Estimated by a model fitted to DFT

We ran ML-estimated r2SCAN+rVV10 on a cubic Al(100)/tetragonal Sr₂Nb₅O₉(001) stack and found that its interfacial work of separation is 1.1 J/m². We ran ML-estimated r2SCAN+rVV10 on C2/m TaSb2(001) on P-4m2 InGaSb2(100) [zincblende (110)] (remark: this method failed a lab check: work of separation) and found that its interfacial work of separation is 1.5 J/m².